These calculated values have been blurred a little, so none is exact

According to approximate HSE06, hafnium-site strontium neighboring an interstitial copper atom in monoclinic hafnia [P21/c, monoclinic] (remark: the host may rearrange around Sr_Hf(0)) has a pair binding energy (energy released on pairing) for neutral pair from neutral constituents of 6.18 eV.
According to approximate r2SCAN, hafnium interstitial migration in gallium nitride (charge state +2) (remark: In r2SCAN a form with the displaced host atom further from the guest, or the host further rearranged, lies up to 0.1 eV below the lowest compact form) has a migration barrier in the (0 0 1) plane of 1.5 eV.
According to approximate HSE06, S on C's site next to interstitial O in 4H-SiC [P63mc] has a pair binding energy (energy released on pairing) for Fermi level at the conduction band minimum of 0.9 eV.
At the approximate HSE06 level, a sulfur substitutional neighboring an interstitial fluorine atom in silicon shows a pair binding energy (energy released on pairing) for S_Si^0 + F_i^+1 ⇌ (S_Si-F_i)^+1 of 1.91 eV.